Throughout this document, values are a machine-learned model's estimates of what the named functional would produce, not calculations or measurements. Some random noise has been added.

For 1L-WS$_{2}$ containing an added H atom on top of the layer and Zn at a site normally held by W as nearest neighbours, the surrogate HSE06 binding energy (energy released when two neutral defects form a neutral pair) is 2.0 eV.
What does surrogate HSE06 give for the pairing energy (neutral defects, isolated defects minus complex) of Li on Ga's site next to S on As's site in zinc-blende GaAs (F-43m)? 2.47 eV.
Going by surrogate HSE06, the binding energy (energy released on pairing) for neutral defects for a complex of a bismuth-for-tungsten substitution and a selenium-for-sulfur substitution (Bi$_{W}$–Se$_{S}$) in tungstenite (WS$_2$) (P6$_3$/mmc, #194) should be 0.0 eV.
The surrogate HSE06 result for the binding energy E_b for neutral defects (positive means attraction) of a pair made of a Sc vacancy and Be on the Sc site in cubic scandium oxide (Ia-3) is 0.3 eV.
For the binding energy (positive if they attract) (between neutral defects) of a Bi–Pt defect pair (Bi_{S}–Ptᵢ) in molybdenite (moly disulfide) (P6₃/mmc), surrogate HSE06 yields about 1.0 eV.
The entry for the Ga–Cr complex (Ga_Ge–Cr_i) in rutile germania (P4_2/mnm) records the surrogate HSE06 binding energy (positive if they attract) (between neutral defects) as 3.9 eV.
With exchange and correlation described by surrogate HSE06, the binding energy for neutral pair from neutral constituents (positive if bound) for the (Coᵢ–C_O) defect complex in A-lanthanum oxide is 4.91 eV.
If you need the E_bind (neutral defects, positive if bound) for Bi on O's site next to Br on O's site in hexagonal La2O3 (P-3m1), surrogate HSE06 gives 2.1 eV.
Method: surrogate HSE06; property: complex binding energy for neutral pair from neutral constituents (positive means attraction); structure: an As–Se defect pair (As_La–Se_O) in A-lanthanum(III) oxide; value: 0.10 eV.
We consider a Mo interstitial next to a Bi dopant on a Hf site in zircon-type hafnium silicate, for which the surrogate HSE06 binding energy (positive if they attract) (between neutral defects) is 2.7 eV.
